{"formula": "Ag(001)–Li₂CO₃(001) interface", "xc": "ML-r²SCAN+rVV10 with HSE06 band edges", "electron barrier [eV]": 3.6}
{"formula": "Ir3GaSi2", "sg": "P6/mmm", "case": "(10-10) surface", "xc": "ML-r2SCAN", "work function [eV]": 4.7}
{"formula": "two-layer Ta₂Te₃", "xc": "ML-r²SCAN+rVV10", "remark": "this method failed a lab check", "work of separation [J/m²]": 0.35}
{"formula": "amorphous Sb–Se–S (12 at.% Sb, 54 at.% Se and 34 at.% S)", "xc": "ML-r²SCAN with HSE06's shift", "remark": "a learned potential made the glass; this method failed a lab check", "estimated Tauc gap [eV]": 1.5}
{"formula": "Zn0.3125Cd0.6875Te/Cd0.125Mg0.875Te on CdTe(001)", "xc": "ML-HSE06 + spin-orbit coupling", "remark": "this method failed a lab check", "electron barrier from the first layer into the second [eV]": 0.7}
{"formula": "Al₀.₇₅In₀.₂₅As/Ga₀.₅₆₂₅In₀.₄₃₇₅As interface on a (110) InP substrate", "xc": "ML-HSE06 + spin-orbit coupling", "remark": "this method failed a lab check", "electron barrier from the first layer into the second [eV]": -0.8}
{"formula": "P2 Pu5 Se1", "sg": "Pnma", "xc": "ML-r2SCAN", "shear modulus [GPa]": 39}
{"formula": "Ni1 O4 Si1 Ta2", "sg": "Cm", "xc": "ML-r²SCAN+U", "remark": "without LO-TO splitting", "highest zone-center phonon [cm⁻¹]": 806}
{"formula": "In₀.₁₂₅Ga₀.₈₇₅As₀.₁₂₅Sb₀.₈₇₅/InSb₀.₁₈₇₅P₀.₈₁₂₅ interface on a (001) In₀.₇₅Al₀.₂₅As substrate", "xc": "ML-HSE06 + spin-orbit coupling", "remark": "this method failed a lab check", "electron barrier from the first layer into the second [eV]": -0.4}
{"formula": "hafnium aluminum silicide (HfAl₃Si)", "sg": "Pbcm", "xc": "ML-r2SCAN", "shear modulus [GPa]": 72}
{"formula": "F3 H1 Na4", "sg": "Pm3̄m", "xc": "ML-r²SCAN+rVV10", "hole mass [m_e]": 2.8}
{"formula": "manganese tin fluoride (MnSn₂F₆)", "sg": "Pban", "xc": "ML-r²SCAN+U", "electron effective mass [electron masses]": 0.9}